Surrogate-model predictions

According to ML-predicted HSE06, As on In's site next to Be on In's site in bixbyite In2O3 (Ia-3) has a binding energy (positive if they attract) (Fermi level at mid-gap) of 1.09 eV. At the ML-estimated HSE06 level, a substitutional Re impurity at the Si site paired with a substitutional Na impurity at the Si site (ReSi–NaSi) in alpha-quartz SiO<sub>2</sub> (P3<sub>2</sub>21) shows a binding energy (positive if they attract) (Na_Si(-2) + Re_Si(+1) → Na_Si–Re_Si(-1)) of 2.96 eV. At the ML-estimated HSE06 level, B on Zr's site next to Si on Zr's site in monoclinic ZrO2 (P21/c) shows a binding energy (positive if they attract) (B_Zr(+1) + Si_Zr(+1) → B_Zr–Si_Zr(+2)) of 0.97 eV. According to estimated HSE06, a substitutional Zn impurity at the Mg site paired with a substitutional Al impurity at the Mg site (ZnMg–AlMg) in rock-salt MgO has a binding energy (positive if they attract) (Al_Mg(+1) + Zn_Mg(0) → Al_Mg–Zn_Mg(+1)) of 0.07 eV. At the ML-HSE06 level, an O interstitial defect paired with a substitutional F impurity at the Se site (O<sub>i</sub>–F<sub>Se</sub>) in sphalerite ZnSe shows a binding energy (positive if they attract) (F_Se(-1) + O_i(0) → F_Se–O_i(-1)) of 0.81 eV. At the ML-estimated HSE06 level, Re on Ga's site next to interstitial Cl in zinc-blende GaAs (F-43m) shows a binding energy (positive if they attract) (between neutral defects) of 0.91 eV. According to ML-HSE06, Ag on Ge's site next to K on Ge's site in rutile GeO2 (P42/mnm) has a binding energy (positive if they attract) (Ag_Ge(-1) + K_Ge(-2) → Ag_Ge–K_Ge(-3)) of 0.65 eV. According to estimated HSE06, a substitutional Na impurity at the Al site paired with a substitutional Be impurity at the Al site (NaAl–BeAl) in wurtzite AlN (P6<sub>3</sub>mc) has a binding energy (positive if they attract) (Be_Al(-1) + Na_Al(0) → Be_Al–Na_Al(-1)) of 0.69 eV. According to estimated HSE06, a Cu interstitial defect paired with substitutional B (Cu<sub>i</sub>–B<sub>Ge</sub>) in diamond-cubic Ge (Fd-3m) has a binding energy (positive if they attract) (B_Ge(-1) + Cu_i(+1) → B_Ge–Cu_i(0)) of 0.39 eV. According to surrogate HSE06, a K interstitial defect paired with a substitutional Ag impurity at the Hf site (K<sub>i</sub>–Ag<sub>Hf</sub>) in monoclinic HfO<sub>2</sub> (P2<sub>1</sub>/c) has a binding energy (positive if they attract) (Ag_Hf(0) + K_i(+1) → Ag_Hf–K_i(+1)) of 0.66 eV. According to ML-HSE06, a Co interstitial defect paired with a missing O atom (Co<sub>i</sub>–v<sub>O</sub>) in β-Ga<sub>2</sub>O<sub>3</sub> (C2/m) has a binding energy (positive if they attract) (v_O(+2) + Co_i(+2) → v_O–Co_i(+4)) of -1.26 eV. According to ML-predicted HSE06, N on P's site next to interstitial Mn in zinc-blende GaP (F-43m) has a binding energy (positive if they attract) (N_P(0) + Mn_i(+1) → N_P–Mn_i(+1)) of 0.45 eV. According to ML-HSE06, a Cl interstitial defect paired with a C interstitial defect (Cl<sub>i</sub>–C<sub>i</sub>) in c-Si has a binding energy (positive if they attract) (between neutral defects) of 2.21 eV. According to ML-HSE06, a Ni interstitial defect paired with a substitutional Re impurity at the Al site (Ni<sub>i</sub>–Re<sub>Al</sub>) in θ-Al<sub>2</sub>O<sub>3</sub> has a binding energy (positive if they attract) (Re_Al(-1) + Ni_i(0) → Re_Al–Ni_i(-1)) of 0.88 eV. According to ML-predicted HSE06, a C interstitial defect paired with a substitutional Sn impurity at the Si site (C<sub>i</sub>–Sn<sub>Si</sub>) in β-Si<sub>3</sub>N<sub>4</sub> (P6<sub>3</sub>/m) has a binding energy (positive if they attract) (Sn_Si(0) + C_i(+2) → Sn_Si–C_i(+2)) of 0.37 eV. According to estimated HSE06, a N interstitial defect paired with a substitutional Ta impurity at the Mo site (N<sub>i</sub>–Ta<sub>Mo</sub>) in 2H-MoS<sub>2</sub> (P6<sub>3</sub>/mmc) has a binding energy (positive if they attract) (Ta_Mo(-1) + N_i(+1) → Ta_Mo–N_i(0)) of 0.78 eV. According to ML-predicted HSE06, Ga on O's site next to K on Zn's site in wurtzite ZnO (P63mc) has a binding energy (positive if they attract) (between neutral defects) of 3.67 eV. At the ML-predicted HSE06 level, a Co interstitial defect paired with a missing Si atom (Co<sub>i</sub>–v<sub>Si</sub>) in 4H-SiC (P6<sub>3</sub>mc) shows a binding energy (positive if they attract) (v_Si(-2) + Co_i(0) → v_Si–Co_i(-2)) of 4.03 eV. According to surrogate HSE06, a substitutional Sn impurity at the Cd site paired with a substitutional Br impurity at the Te site (SnCd–BrTe) in zinc-blende CdTe (F-43m) has a binding energy (positive if they attract) (Br_Te(+1) + Sn_Cd(0) → Br_Te–Sn_Cd(+1)) of 0.52 eV. At the ML-estimated HSE06 level, a substitutional Nb impurity at the Ga site paired with a Ga-on-In antisite (NbGa–GaIn) in CuAu-type InGaAs<sub>2</sub> (alloy in an ordered configuration) shows a binding energy (positive if they attract) (Ga_In(0) + Nb_Ga(0) → Ga_In–Nb_Ga(0)) of 0.11 eV. According to ML-estimated HSE06, a Co interstitial defect paired with substitutional Ge (Co<sub>i</sub>–Ge<sub>C</sub>) in cubic C (Fd-3m) has a binding energy (positive if they attract) (between neutral defects) of 0.07 eV. According to ML-estimated HSE06, an O-on-La antisite paired with a substitutional B impurity at the Al site (OLa–BAl) in rhombohedral LaAlO<sub>3</sub> (R-3c) has a binding energy (positive if they attract) (B_Al(0) + O_La(+3) → B_Al–O_La(+3)) of 0.98 eV. At the ML-estimated HSE06 level, a substitutional Ti impurity at the B site paired with a substitutional Na impurity at the B site (TiB–NaB) in cubic BN (F-43m) shows a binding energy (positive if they attract) (Na_B(-1) + Ti_B(+1) → Na_B–Ti_B(0)) of 1.6 eV. According to estimated HSE06, a missing O atom paired with a substitutional Mg impurity at the Sn site (VO–MgSn) in alpha-SnO has a binding energy (positive if they attract) (between neutral defects) of 0.72 eV.